# Learned estimates of DFT results (not simulated directly)

cubic CdS(110) covered by monoclinic Nb₂Se(001) / ML-r2SCAN+rVV10 (remark: this method failed a lab check) / ideal work of separation (W_sep): 0.66 J m-2
tetragonal Ca₂ZnN₂(001) covered by orthorhombic SnS(100) / ML-r2SCAN+rVV10 (remark: this method failed a lab check) / ideal work of separation (W_sep): 0.78 J m-2
R-3m PdCoO2(0001) on Pm-3m Mg3NF3(100) / ML-r2SCAN+rVV10 (remark: this method failed a lab check) / ideal work of separation (W_sep): 2.04 J m-2
hexagonal MoSe₂(0001) covered by orthorhombic BaTiO₃(010) / ML-r2SCAN+rVV10 (remark: this method failed a lab check) / ideal work of separation (W_sep): 0.35 J m-2
monoclinic ZnAs₂(010) covered by tetragonal TiAl(110) / ML-r2SCAN+rVV10 (remark: this method failed a lab check) / ideal work of separation (W_sep): 1.71 J m-2
tetragonal PdSe(110) covered by rhombohedral NaN₃(011̄2) / ML-r2SCAN+rVV10 (remark: this method failed a lab check) / ideal work of separation (W_sep): 0.28 J m-2
orthorhombic P(010) covered by cubic BP(110) / ML-r2SCAN+rVV10 (remark: this method failed a lab check) / ideal work of separation (W_sep): 0.46 J m-2
rhombohedral SrUO₄(112̄0) covered by cubic BAs(110) / ML-r2SCAN+rVV10 (remark: this method failed a lab check) / ideal work of separation (W_sep): 1.09 J m-2